Surrogate-model predictions

formula  theory  remark  work of separation (WoS) [J m-2]
Cr3C2(001) [Pnma]/TiAl(110) [P4/mmm] junction  estimated r²SCAN+rVV10  -  4.55
Sc3InN(110) [Pm-3m]/MoSi2(001) [I4/mmm] junction  estimated r²SCAN+rVV10  -  2.76
ScAl3(110) [Pm-3m]/Ba5Nb4O15(0001) [P-3m1] junction  estimated r²SCAN+rVV10  this method failed a lab check: work of separation  0.99
Cmcm TiSi2(021) on Fm-3m Pd(111)  estimated r²SCAN+rVV10  -  4.33
Ga(001) [Cmce]/AlAs(110) [F-43m] junction  estimated r²SCAN+rVV10  this method failed a lab check: work of separation  0.91
SrSe(100) [Fm-3m]/BAs(110) [F-43m] junction  estimated r²SCAN+rVV10  -  0.35
CdSe(11-20) [P63mc]/CaI2(0001) [P-3m1] junction  estimated r²SCAN+rVV10  -  0.16
AlTi4N3(0001) [P63/mmc]/MgH2(101) [P42/mnm] junction  estimated r²SCAN+rVV10  this method failed a lab check: work of separation  2.56